Output of a DFT surrogate for known or invented materials

Compound & Theory & Remark & Effective gate work function φ$_{m}$,eff [eV] \\
\hline
FeLu gate electrode on a-SiO$_{2}$ & ML-r2SCAN meta-GGA & a learned potential made the glass; this method failed a lab check & 3.35 \\
FeSi$_{3}$ gate electrode on a-HfO$_{2}$ & ML-r2SCAN meta-GGA & a learned potential made the glass; this method failed a lab check & 3.86 \\
PbRe gate electrode on a-SiO$_{2}$ & ML-r2SCAN meta-GGA & a learned potential made the glass; this method failed a lab check & 3.92 \\
largely disordered AuRu gate electrode on a-ZrO$_{2}$ & ML-r2SCAN meta-GGA & a learned potential made the glass; this method failed a lab check & 4.77 \\
crystalline Rh$_{3}$Hf gate electrode on a-ZrO$_{2}$ & ML-r2SCAN meta-GGA & a learned potential made the glass; this method failed a lab check & 4.28 \\
crystalline W$_{3}$Ru gate electrode on a-Al$_{2}$O$_{3}$, interfacial oxygen 2 nm⁻² & ML-r2SCAN meta-GGA & a learned potential made the glass; this method failed a lab check & 4.53 \\
largely disordered AgAl on amorphous HfO2 with 7 O/nm² between them & ML-r2SCAN meta-GGA & a learned potential made the glass; this method failed a lab check & 3.87 \\
crystalline ReTiC$_{2}$ gate electrode on a-ZrO$_{2}$, interfacial oxygen 4.5 nm⁻² & ML-r2SCAN meta-GGA & a learned potential made the glass; this method failed a lab check & 3.93 \\
largely disordered MgNi gate electrode on a-HfSiO$_{4}$, interfacial oxygen 7 nm⁻² & ML-r2SCAN meta-GGA & a learned potential made the glass; this method failed a lab check & 3.98 \\
PdSb gate electrode on a-HfO$_{2}$ & ML-r2SCAN meta-GGA & a learned potential made the glass; this method failed a lab check & 4.76 \\
Ba$_{3}$Ni gate electrode on a-Al$_{2}$O$_{3}$ & ML-r2SCAN meta-GGA & a learned potential made the glass; this method failed a lab check & 3.23 \\
V gate electrode on a-HfSiO$_{4}$ & ML-r2SCAN meta-GGA & a learned potential made the glass; this method failed a lab check & 4.08 \\